Neural-network predictions for materials that may not exist (not simulated directly):

Formula & Symmetry & Functional & Enthalpy of formation [eV/atom] \\
\hline
NbZn4FeRu10 & P6/mmm & ML-DFT-r2SCAN & 0.03 \\